Calculated results with some random noise added

monoclinic HfO2 (space group P21/c), Ca on Hf's site next to Si on Hf's site / approximate HSE06 (remark: some electrons of Ca_Hf–Si_Hf(-3) may be the host's own; some electrons of Ca_Hf–Si_Hf(-4) may be the host's own; Ca_Hf–Si_Hf(-4) may not be converged) / transition level above valence band (-3/-4) 5.81 eV
HfZrO4 (space group Pc), La on Zr's site next to Ta on Hf's site, an ordered alloy / approximate HSE06 (remark: some electrons of La_Zr–Ta_Hf(-4) may be the host's own) / transition level above valence band (-1/-4) 4.68 eV
monoclinic ZrO₂ (space group P2₁/c), (C_O + Ge_Zr) complex / approximate HSE06 (remark: some electrons of C_O–Ge_Zr(-4) may be the host's own) / transition level above valence band (-2/-4) 5.17 eV
h-BN (space group P63/mmc), Si on B's site next to Si on B's site / approximate HSE06 / transition level above valence band (+2/+1) 2.21 eV